Source of all values: a machine-learned model estimating the named method's output, not calculations or measurements. Some random noise has been added.

The estimated r2SCAN result for the dopant segregation energy of the N-on-Si substitution in the interfacial region of TaV2 (relaxed from COD 1527465)/Si (110) (remark: an idealized interface) is -2.33 eV.
Note on an overlayer of Ga (010) on rock salt-structured ZrC (001) with 4.0e14 atoms/cm² of S at the buried interface (remark: not checked against measurements): relaxed separation energy per unit area with estimated r2SCAN is 0.8 J/m2.
The segregation energy (dopant energy at the best interface site minus that inside the semiconductor) for interstitial Ti at the plane of contact between Zr2Ag (relaxed from COD 1509570) and Si (001) (remark: an idealized interface), according to estimated r2SCAN, is -1.7 eV.
For the Ag (001)/wurtzite-structured ZnO (10-10) interface with Cl at 1/4 monolayer coverage (remark: this method failed a lab check: a work of adhesion's change between two substrates), the relaxed work of adhesion at the estimated r²SCAN+rVV10 level of theory is 0.9 J/m2.
